According to ML-DD-RSH-CAM, K on the Ba site in orthorhombic Ba2 Ga6 O11 (space group Pnnm) (remark: further charges may be stable) has a (0/-1) charge transition level above the VBM of 2.00 eV. According to ML-r2SCAN with HSE06's shift, amorphous Ta54Nb25La21 oxide (remark: a learned potential made the glass; this method failed a lab check) has a predicted Tauc-plot optical bandgap of 4.53 eV.